Estimates for ideal, clean interfaces

ML-r2SCAN+rVV10 gives Pt(001) on top of K-terminated KMgF3(001) (cubic perovskite type) (remark: this method failed a lab check: a work of adhesion's change between two substrates) an ideal work of separation (W_sep) of 0.43 J/m2.

ML-r2SCAN+rVV10 predicts that the TaB2(10-11)/V8N(100) interface has a separation work of 5.42 J/m2.